According to ML-r2SCAN+rVV10 shifted to the HSE06 gap, Cu6Mg6Te2Se7 (#1) has a theoretical maximum power conversion efficiency of a 0.5 μm thick solar cell from direct absorption of 20.4 %. At the ML-r2SCAN+rVV10 shifted to the HSE06 gap level, ordered Sr2PBr0.5Cl0.5 (#10) shows a theoretical maximum power conversion efficiency of a 0.5 μm thick solar cell from direct absorption of 16.6 %. At the ML-r2SCAN+U shifted to the HSE06 gap level, V11Ti5O24 (P1) shows a theoretical maximum power conversion efficiency of a 0.5 μm thick solar cell from direct absorption of 28.9 %. According to ML-r2SCAN shifted to the HSE06 gap, Na2Si2S5 (#63) has a theoretical maximum power conversion efficiency of a 0.5 μm thick solar cell from direct absorption of 0.0 %.